Output of a DFT surrogate for possibly hypothetical materials (not first-principles results)

trigonal Pt₃CuAg₂ (space group P-31m) | ML-DFT (r2SCAN) | electron-phonon resistivity at 300 K 4.35 μΩ-cm
orthorhombic Mg₇Sc₄TiAl₈Ni₇ (space group Pnma) | ML-DFT (r2SCAN) | electron-phonon resistivity at 300 K 61 μΩ-cm
tetragonal ErMn₃B (space group P4mm) | ML-DFT (r2SCAN) | electron-phonon resistivity at 300 K 62 μΩ-cm
cubic SrPdAg₄ (space group F-43m) | ML-DFT (r2SCAN) | electron-phonon resistivity at 300 K 10.3 μΩ-cm
La7Ir9PdRu3 (space group Pmmm) | ML-DFT (r2SCAN) | electron-phonon resistivity at 300 K 57 μΩ-cm
cubic LiPtIn₂ (space group Fm-3m) | ML-DFT (r2SCAN) | electron-phonon resistivity at 300 K 8.9 μΩ-cm
FeRe2Al4 (space group I4/mmm) | ML-DFT (r2SCAN) | electron-phonon resistivity at 300 K 31.7 μΩ-cm
orthorhombic ErWSi₂ (space group Cmcm) | ML-DFT (r2SCAN) | electron-phonon resistivity at 300 K 36.9 μΩ-cm
monoclinic VCu₃Hg₃Pd₂S₃ (space group P2₁/m) | ML-DFT (r2SCAN) | electron-phonon resistivity at 300 K 70 μΩ-cm
cubic Hf₉Ta₉W₂N (space group Fd-3m) | ML-PBEsol+SOC | electron-phonon resistivity at 300 K 186 μΩ-cm
monoclinic La₂AuGe (space group P2₁/m) | ML-DFT (r2SCAN) | electron-phonon resistivity at 300 K 130 μΩ-cm
monoclinic Cu₇Ir₁₅Pt₉Rh (space group P2) | ML-PBEsol+SOC | electron-phonon resistivity at 300 K 34.4 μΩ-cm
rhombohedral Pd₅C₃Tl₂ (space group R-3m) | ML-DFT-PBEsol | electron-phonon resistivity at 300 K 32.6 μΩ-cm
orthorhombic DyThNi₄ (space group Pmmm) | ML-DFT (r2SCAN) | electron-phonon resistivity at 300 K 27.2 μΩ-cm
monoclinic Sc₂ZrO (space group Cc) | ML-DFT (r2SCAN) | electron-phonon resistivity at 300 K 121 μΩ-cm
BaPd4B (space group Pnma) | ML-DFT (r2SCAN) | electron-phonon resistivity at 300 K 23.1 μΩ-cm
tetragonal Sr₁₆AuN₇ (space group P4₂/mmc) | ML-DFT (r2SCAN) | electron-phonon resistivity at 300 K 44.0 μΩ-cm
orthorhombic MgTi₄N₅ (space group Immm) | ML-DFT (r2SCAN) | electron-phonon resistivity at 300 K 34.2 μΩ-cm
UGe2 (space group Cmcm) | ML-DFT (r2SCAN) | electron-phonon resistivity at 300 K 70 μΩ-cm
orthorhombic Nd₃Ca (space group Pnma) | ML-DFT (r2SCAN) | electron-phonon resistivity at 300 K 184 μΩ-cm
Zn2Si2Ni3Pd3Au2 (space group P63/mmc) | ML-DFT-PBEsol | electron-phonon resistivity at 300 K 12.1 μΩ-cm
tetragonal CrMnGa (space group I4mm) | ML-DFT (r2SCAN) | electron-phonon resistivity at 300 K 32.4 μΩ-cm
cubic ScAg₂Ga (space group Fm-3m) | ML-DFT (r2SCAN) | electron-phonon resistivity at 300 K 25.0 μΩ-cm
rhombohedral ScZnCu₁₅Ni₁₂ (space group R-3) | ML-PBEsol+SOC | electron-phonon resistivity at 300 K 10.5 μΩ-cm